Machine-learning estimates, not calculations

estimated r2SCAN+rVV10 predicts that SrTl(110) on Ge(111) (remark: this method failed a lab check: work of separation) has a work of separation of 1.7 J/m².
estimated r2SCAN+rVV10 predicts that Sn(100) on MnBi(10-10) has a work of separation of 0.9 J/m².
estimated r2SCAN+rVV10 gives the LaInO3(010)–Al(001) interface (remark: this method failed a lab check: a work of adhesion's change between two substrates) a work of separation of 2.9 J/m².
estimated r2SCAN+rVV10 predicts that P2/c InNbO4(110) on Pnnm CaCl2(110) has a work of separation of 0.5 J/m².
estimated r2SCAN+rVV10 predicts that LaNi2(110) on Sc2Te3(001) (remark: this method failed a lab check: work of separation) has a work of separation of 1.7 J/m².
estimated r2SCAN+rVV10 gives MoSi2(001) on LuNbO4(010) (remark: this method failed a lab check: work of separation) a work of separation of 1.1 J/m².
estimated r2SCAN+rVV10 gives the rock salt-structured TaN(001)–Pt(001) interface (remark: this method has passed no lab check, and failed one on pairs that react) a work of separation of 4.5 J/m².
estimated r2SCAN+rVV10 gives Cu(110) on NbSe3(001) a work of separation of 1.7 J/m².
estimated r2SCAN+rVV10 gives TiGa3(001) on Nd(0001) a work of separation of 2.7 J/m².
estimated r2SCAN+rVV10 gives Cs(111) on ZnGeO3(0001) (remark: this method failed a lab check: work of separation) a work of separation of 0.9 J/m².
estimated r2SCAN+rVV10 predicts that Co2B(110) on cubic HfO2(111) (remark: this method failed a lab check: work of separation) has a work of separation of 1.7 J/m².
estimated r2SCAN+rVV10 predicts that Pm-3m ZrRu(100) on Fm-3m NaBr(110) (remark: this method failed a lab check: work of separation) has a work of separation of 0.8 J/m².
estimated r2SCAN+rVV10 gives Ge4As2Te7(0001) on RuGe(100) a work of separation of 1.2 J/m².
estimated r2SCAN+rVV10 predicts that I41/amd Mo2N(101) on I4/mcm CuAl2(101) has a work of separation of 4.6 J/m².
estimated r2SCAN+rVV10 predicts that TiN(100) on LaOS(201) (remark: this method failed a lab check: work of separation) has a work of separation of 1 J/m².
estimated r2SCAN+rVV10 gives the MgB-ended MgB2(10−14)–Os(0001) interface (remark: this method has passed no lab check, and failed one on pairs that react) a work of separation of 3.4 J/m².
estimated r2SCAN+rVV10 predicts that NiSb2(101) on AgInSe2(101) (remark: this method failed a lab check: work of separation) has a work of separation of 0.7 J/m².
estimated r2SCAN+rVV10 gives Pt3Ge(101) on SiSe2(100) (remark: this method failed a lab check: work of separation) a work of separation of 0.6 J/m².
estimated r2SCAN+rVV10 gives ThN(100) on Fe2B(211) a work of separation of 2.8 J/m².
estimated r2SCAN+rVV10 predicts that HoRh(110) on CrB4(100) has a work of separation of 4.3 J/m².
estimated r2SCAN+rVV10 gives YSi(001) on Mg2Sn(111) (remark: this method failed a lab check: work of separation) a work of separation of 1.3 J/m².